Values estimated by a neural network for known or invented materials

ML-r²SCAN predicts that a-Co0.47Ge0.28Al0.2Zr0.05 (remark: a learned potential made the glass; the modulus is about 15% above a fully relaxed glass's) has a modulus of elasticity in tension of 139 GPa.
ML-r²SCAN predicts that Na3LiHf2P4 (No. 2) has a shear modulus μ of 27.0 GPa.
ML-r²SCAN predicts that a (31-1) slab of Fe2RhPd2 (No. 12) has a work function Φ of 4.73 eV.
ML-r²SCAN+rVV10 predicts that KMgRh3PtBi4 (No. 187) has a ΔE_f of -0.26 eV atom⁻¹.
ML-r²SCAN gives ZrH on SiGe(001) an interfacial energy per unit area (γ_int) of -0.26 J/m2.
ML-r²SCAN with HSE06's shift predicts that melt-quenched amorphous hafnium yttrium silicon zirconium oxynitride (Hf0.42Y0.29Si0.17Zr0.12O1.443N0.275) (remark: a learned potential made the glass; this method failed a lab check) has a predicted Tauc gap of 4.20 eV.
ML-r²SCAN+rVV10 with HSE06 band edges predicts that an α-Ta(110) contact on cubic NdAlO3(110) (remark: this method failed a lab check; 4f levels left out) has an n-type barrier height of 0.67 eV.
ML-r²SCAN gives Pr3Ni11B4 (No. 191) a ΔE_f of -0.41 eV atom⁻¹.